Estimated by a model fitted to DFT

## hexagonal La2O3 (space group P-3m1), I on O's site next to interstitial Cl
estimated HSE06 results
binding energy (positive if they attract) (between neutral defects): 2.77 eV

## zirconium(IV) silicate (space group I4_1/amd), hafnium–nitrogen defect pair (Hf_Zr–N_O)
ML-predicted HSE06 results
binding energy (positive if they attract) (between neutral defects): 0.03 eV